In place of calculations or measurements, all entries below give a machine-learned model's estimate of what the named method would yield. Some random noise has been added.

The minimum segregation energy (interface minus semiconductor interior, at the most favourable site) for the Sn/Si(111) interface with substitutional Ga on the Si site (remark: an idealized interface), according to ML-predicted r2SCAN, is about -0.5 eV.
[ML-predicted HSE06] The defect-defect binding energy for the Ag interstitial as a nearest neighbour of Br at a site normally held by O in polar orthorhombic HfO2 (remark: all defects neutral) is 0.6 eV.
The short answer is that the ML-predicted HSE06 neutral-pair binding energy (positive when the pair is more stable than its separate neutral parts) for SiGe (F-43m) containing Be occupying one Ge site and the Mn_i defect as nearest neighbours is 1.96 eV.
As for the ZrSi2/Ge(001) heterointerface hosting substitutional B (remark: an idealized interface), the interfacial dopant segregation energy with ML-predicted r2SCAN comes out at -0.6 eV.
We report the ML-predicted r2SCAN relaxed work of adhesion for rutile-type SiO2(100) covered first with Cl at an areal density of 10.5 nm^-2 and then with Mo(110) (remark: not checked against measurements) as 0.06 J/m2.
The ML-predicted r2SCAN+rVV10 number for the relaxed separation work (lower of the values for leaving the impurity on the film or on the substrate) of the Sn(100)/ZnAl2O4(001) (spinel structure) interface with 3.1 atoms/nm² of N (remark: this method failed a lab check: a work of adhesion's change between two substrates) is 0.9 J/m².
This section concerns the nearest-neighbour pair of the Zn vacancy and substitutional Ba on the Zn site in ZnSe, whose binding energy (cost of moving the two defects far apart, all species neutral) in ML-predicted HSE06 is about 0.6 eV.
In this work, the neutral-state binding energy for the 1NN complex of N at an interstitial site with an interstitial Ta atom in germanium at the ML-predicted HSE06 level is about 2.9 eV.
The pair binding energy (energy of the isolated neutral defects minus that of the neutral pair) that ML-predicted HSE06 assigns to a pair of adjacent defects in α-quartz SiO2 comprising the P_Si substitutional defect and the P_Si substitutional defect is 1.2 eV.
ML-predicted HSE06 puts the defect-defect binding energy for the first-neighbour pair formed by the Na_Hf substitutional defect and the Si-on-O substitution in monoclinic HfO2 (remark: all defects neutral) at about 5.5 eV.
In ML-predicted HSE06, the total neutral-cluster binding energy associated with a vacancy with one P and three Zn on neighbouring lattice sites in silicon is about 7.08 eV.
In this work, the pair binding strength (energy by which the neutral pair lies below its separate neutral constituents) for Cd occupying one Si site and Ru substituting for Si on neighbouring sites in SiGe (F-43m) at the ML-predicted HSE06 level is 0.3 eV.
